Machine-learning estimates, not calculations

{"compound": "Cmcm SrSn(010) on R-3m BaSiF6(11-20)", "method": "surrogate r2SCAN+rVV10", "remark": "this method failed a lab check: work of separation", "work of separation [J/m²]": 0.49}
{"compound": "MgB2(0001) [P6/mmm] on Ti3O(10-11) [P-31c]", "method": "surrogate r2SCAN+rVV10", "work of separation [J/m²]": 7.28}
{"compound": "Ti2AlN(10-10) [P6_3/mmc] on TiSi2(001) [Cmcm]", "method": "surrogate r2SCAN+rVV10", "work of separation [J/m²]": 1.9}
{"compound": "NiB(010) [Cmcm] on NaInSe2(10-14) [R-3m]", "method": "surrogate r2SCAN+rVV10", "remark": "this method failed a lab check: work of separation", "work of separation [J/m²]": 0.74}
{"compound": "Pbcn W2C(101) on Fm-3m Fe3Si(111)", "method": "surrogate r2SCAN+rVV10", "work of separation [J/m²]": 5.13}
{"compound": "Ag(111)/B-ended YB2(0001) (aluminium diboride structure)", "method": "surrogate r2SCAN+rVV10", "remark": "this method has passed no lab check, and failed one on pairs that react", "work of separation [J/m²]": 3.05}
{"compound": "Al(001)/TiO2(101) (rutile structure)", "method": "surrogate r2SCAN+rVV10", "remark": "this method failed a lab check: a work of adhesion's change between two substrates", "work of separation [J/m²]": 1.36}
{"compound": "TiAl(001) [P4/mmm] on Co2B(101) [I4/mcm]", "method": "surrogate r2SCAN+rVV10", "work of separation [J/m²]": 5.29}
{"compound": "Tm(0001) [P6_3/mmc] on YSi2(001) [I4_1/amd]", "method": "surrogate r2SCAN+rVV10", "work of separation [J/m²]": 3}
{"compound": "BeSe(100) [F-43m] on LaAlO3(10-14) [R-3c]", "method": "surrogate r2SCAN+rVV10", "work of separation [J/m²]": 1.42}
{"compound": "P6/mmm NdGa2(10-11) on I-42d ZnCN2(100)", "method": "surrogate r2SCAN+rVV10", "remark": "this method failed a lab check: work of separation", "work of separation [J/m²]": 1.12}
{"compound": "Fm-3m SrS(100) on Fm-3m GeTe(110)", "method": "surrogate r2SCAN+rVV10", "work of separation [J/m²]": 0.39}
{"compound": "Fm-3m RbCl(100) on I4/mmm Ca4As2O(001)", "method": "surrogate r2SCAN+rVV10", "work of separation [J/m²]": 0.7}
{"compound": "Zn(0001)/In2O3(01−12) (corundum structure)", "method": "surrogate r2SCAN+rVV10", "remark": "this method failed a lab check: a work of adhesion's change between two substrates", "work of separation [J/m²]": 1.2}
{"compound": "Fm-3m Mg2Sn(110) on P63mc CdS(11-20)", "method": "surrogate r2SCAN+rVV10", "work of separation [J/m²]": 0.65}
{"compound": "LiF(100) [Fm-3m] on Bi2TeO5(100) [Aem2]", "method": "surrogate r2SCAN+rVV10", "work of separation [J/m²]": 0.36}
{"compound": "Mo3B2(100) [P4/mbm] on LaMg2(100) [Fd-3m]", "method": "surrogate r2SCAN+rVV10", "work of separation [J/m²]": 3.27}
{"compound": "ScPt3(110) [Pm-3m] on Pt2Si3(0001) [P6_3/mmc]", "method": "surrogate r2SCAN+rVV10", "work of separation [J/m²]": 4.12}
{"compound": "TaN(10-11) [P-62m] on TiS3(101) [P2_1/m]", "method": "surrogate r2SCAN+rVV10", "remark": "this method failed a lab check: work of separation", "work of separation [J/m²]": 1.14}
{"compound": "BaAg2(121) [Imma] on SnS2(0001) [P-3m1]", "method": "surrogate r2SCAN+rVV10", "remark": "this method failed a lab check: work of separation", "work of separation [J/m²]": 1.05}
{"compound": "P-3m1 Ge2As2Te5(0001) on R-3m RbSmS2(0001)", "method": "surrogate r2SCAN+rVV10", "work of separation [J/m²]": 0.29}
{"compound": "Nb3Si(110) [P4_2/n] on Cu(110) [Fm-3m]", "method": "surrogate r2SCAN+rVV10", "work of separation [J/m²]": 3.95}
{"compound": "RuAs2(001) [Pnnm] on BaMg2Sb2(0001) [P-3m1]", "method": "surrogate r2SCAN+rVV10", "work of separation [J/m²]": 1.37}
{"compound": "BaS3(100) [P-42_1m] on MoO3(100) [Pnma]", "method": "surrogate r2SCAN+rVV10", "work of separation [J/m²]": 0.38}
{"compound": "Nb2O5(100) [C2/c] on K2SO4(100) [Pnma]", "method": "surrogate r2SCAN+rVV10", "work of separation [J/m²]": 0.62}
{"compound": "Sc(0001)/ZrO2-ended BaZrO3(001) (cubic perovskite structure)", "method": "surrogate r2SCAN+rVV10", "remark": "this method failed a lab check: a work of adhesion's change between two substrates", "work of separation [J/m²]": 1.83}
{"compound": "LiBr(100) [Fm-3m] on Sr3V2O8(01-12) [R-3m]", "method": "surrogate r2SCAN+rVV10", "work of separation [J/m²]": 0.68}
{"compound": "Pm-3m TiTc(110) on Fm-3m LaN(100)", "method": "surrogate r2SCAN+rVV10", "remark": "this method failed a lab check: work of separation", "work of separation [J/m²]": 2.06}
{"compound": "Ta2B(101) [I4/mcm] on MoTe2(0001) [P6_3/mmc]", "method": "surrogate r2SCAN+rVV10", "remark": "this method failed a lab check: work of separation", "work of separation [J/m²]": 1.43}
{"compound": "Nb2C(100) [Pnma] on NiGe(101) [Pnma]", "method": "surrogate r2SCAN+rVV10", "work of separation [J/m²]": 3.53}
{"compound": "CaO(100) [Fm-3m] on FeSe2(001) [Pnnm]", "method": "surrogate r2SCAN+rVV10", "work of separation [J/m²]": 0.6}
{"compound": "MgB2(0001) [P6/mmm] on YIr2(111) [Fd-3m]", "method": "surrogate r2SCAN+rVV10", "work of separation [J/m²]": 5.15}